Calculated results with some random noise added

compound & space group & case & functional & remark & result \\
\hline
baddeleyite (ZrO$_{2}$) & - & defect pair of Si replacing Zr and Ti replacing Zr & approximate HSE06 & - & pairing energy for neutral defects (energy released on pairing) 0.23 eV \\
wurtzite GaN & P63mc & Mg on Ga's site next to O on N's site & approximate HSE06 & - & pairing energy for Fermi energy at mid-gap (energy released on pairing) 0.9 eV \\
h-BN & P63/mmc & Al on B's site next to C on B's site & approximate HSE06 & - & charge-state transition level (1+/0) referenced to the VBM 3.55 eV \\
4H-SiC & - & defect pair of P replacing Si and interstitial N & approximate HSE06 & N_i can rearrange into a lower defect & pairing energy for P$_\text{Si}^{1+}$ + N$_\text{i}^{1+}$ → (P$_\text{Si}$–N$_\text{i}$)$^{2+}$ (energy released on pairing) -0.22 eV \\
HfO2 & Pca21 & Al on Hf's site next to Ti on Hf's site & approximate HSE06 & the host may rearrange around Al_Hf–Ti_Hf(+1) & pairing energy for Al$_\text{Hf}^{0}$ + Ti$_\text{Hf}^{1+}$ → (Al$_\text{Hf}$–Ti$_\text{Hf}$)$^{1+}$ (energy released on pairing) 0.76 eV \\
bixbyite In$_{2}$O$_{3}$ & Ia-3 & defect pair of C replacing O and Ti replacing In & approximate HSE06 & the host may rearrange around C_O–Ti_In(+5); C_O–Ti_In(+5) may not be converged & charge-state transition level (5+/2+) under the CBM 0.58 eV \\
cubic diamond (C) & - & defect pair of substitutional Al and substitutional Al & approximate HSE06 & - & pairing energy for Al$_\text{C}^{1-}$ + Al$_\text{C}^{1-}$ → (Al$_\text{C}$–Al$_\text{C}$)$^{2-}$ (energy released on pairing) -3.71 eV \\
α-quartz SiO$_{2}$ & P3$_{2}$21 & defect pair of Zr replacing Si and interstitial Na & approximate HSE06 & - & pairing energy for neutral defects (energy released on pairing) 1.19 eV \\